Estimated by a model fitted to DFT

HfSiO4 (space group I41/amd), vacancy of Si next to interstitial Na | ML-predicted HSE06 hybrid DFT | E_b ((V_Si–Na_i)^+1 formed from V_Si^0 + Na_i^+1, > 0 is attractive): 2.06 eV
o-HfO2 (space group No. 29), C-Ta pair (C_Hf–Ta_Hf) | estimated HSE06 hybrid DFT | E_b ((C_Hf–Ta_Hf)^+4 formed from C_Hf^+3 + Ta_Hf^+1, > 0 is attractive): 0.18 eV
wurtzite AlN (space group No. 186), As-Na pair (As_N–Na_Al) | ML-predicted HSE06 hybrid DFT (remark: shallow levels aren't counted) | (+1/0) defect level below the bottom of the conduction band: 3.87 eV
beta-Ga2O3 (space group No. 12), F-O pair (F_i–O_i) | ML-estimated HSE06 hybrid DFT | E_b (Fermi level at the conduction band minimum, > 0 is attractive): 0.05 eV
c-Si, Al-Mn pair (Al_Si–Mn_i) | ML-estimated HSE06 hybrid DFT | E_b ((Al_Si–Mn_i)^+1 formed from Al_Si^-1 + Mn_i^+2, > 0 is attractive): 1.2 eV
WSe2 (space group No. 194), interstitial Sc (Sc_i) diffusion, bulk 2H, q=+3 | ML-estimated r2SCAN meta-GGA | migration barrier: 1.41 eV
4H-SiC, B-N pair (B_C–N_i) | ML-HSE06 hybrid DFT (remark: shallow levels aren't counted) | (+2/+1) defect level above the top of the valence band: 0.99 eV
GaP (space group No. 216), diffusion of Ga-site Li via Ga vacancies, zinc-blende, q=-5 | surrogate HSE06 hybrid DFT | migration barrier: 1.89 eV